Within ML-r2SCAN meta-GGA, Th2Se3F2 (space group R3m, No. 160) is found to have a B0 of 61 GPa.
barium orthogermanate (space group Cmme, No. 67) was studied in ML-DD-RSH-CAM with spin-orbit coupling, where its predicted bandgap equals 7.08 eV.
Interstitial H in K3AlAs2 (space group C2/c) was studied in ML-DD-RSH-CAM (remark: further charges may be stable), where its (-/0) level relative to the valence band maximum equals 1.27 eV.
Mo2Tc(10-11) (space group P-3m1, No. 164) was studied in ML-r²SCAN+rVV10, where its E_vac − EF equals 4.27 eV.